Au in Cu at 700 K; ML-r2SCAN; free energy of grain boundary segregation -0.32 eV
amorphous Si75N25 at 2.384 g/cm³; ML-r2SCAN+rVV10 (remark: a learned potential made the glass); energy of formation from the elements -0.24 eV/atom